These calculated values have been blurred a little, so none is exact

approximate HSE06 predicts that the 1NN complex of a single Al vacancy with F occupying one O site in theta-Al2O3 has a binding energy associated with F_O(+1) + v_Al(-1) → F_O–v_Al(0) of 1.54 eV. approximate HSE06 predicts that Ti at a site normally held by Si with Be on the Si sublattice as its nearest neighbour in 4H-SiC in P63mc has a binding energy of the neutral pair of -0.28 eV. approximate HSE06 predicts that the Sr_Hf-Ti_Hf pair in monoclinic HfO2 in P21/c (remark: the host may rearrange around Sr_Hf–Ti_Hf(0); the host may rearrange around Sr_Hf(0)) has a binding energy of the complex formed via Sr_Hf(0) + Ti_Hf(0) → Sr_Hf–Ti_Hf(0) of 0.96 eV. approximate HSE06 predicts that scandium in place of one zirconium atom next to an extra, interstitial fluorine atom in monoclinic ZrO2 (remark: Sc_Zr–F_i(0) can rearrange into a lower defect; the host may rearrange around Sc_Zr–F_i(0); Sc_Zr–F_i can rearrange into a lower defect; the host may rearrange around F_i(0); F_i can rearrange into a lower defect) has a binding energy (positive if they attract) (Sc_Zr(0) + F_i(0) → Sc_Zr–F_i(0)) of 1.26 eV. approximate HSE06 gives a complex of Al replacing a Si atom and Pt in place of one Si atom in Si-I a complex binding energy for total charge -1 of 1.19 eV. approximate HSE06 gives the Mg_Ga-H_i complex in hexagonal GaN a binding energy with pair and constituents neutral of 4.33 eV. approximate HSE06 predicts that Be on Al's site next to Ga on Al's site in 2H-AlN has a binding energy (positive if they attract) (Be_Al(-1) + Ga_Al(0) → Be_Al–Ga_Al(-1)) of 0.07 eV. approximate HSE06 predicts that the Si_Y-V_O pair in bixbyite Y2O3 (remark: some electrons of Si_Y(-2) may be the host's own) has a binding energy of the complex formed via Si_Y(-2) + v_O(-1) → Si_Y–v_O(-3) of 2.04 eV. approximate HSE06 gives S occupying one O site as a nearest neighbour of an empty O lattice site in beta-Ga2O3 in C2/m an energy gain upon S_O(0) + v_O(0) → S_O–v_O(0) of 0.14 eV. approximate HSE06 predicts that the nearest-neighbour configuration of Sr at a site normally held by Hf and La occupying one Hf site in Hf0.5Zr0.5O2 in hafnia's polar orthorhombic form, with Hf and Zr in alternate (001) planes (remark: the host may rearrange around La_Hf–Sr_Hf(-1)) has an energy gain upon La_Hf(-1) + Sr_Hf(0) → La_Hf–Sr_Hf(-1) of 0.42 eV. approximate HSE06 gives the N_O-H_i pair in bixbyite In2O3 a neutral-state association energy of 1.86 eV.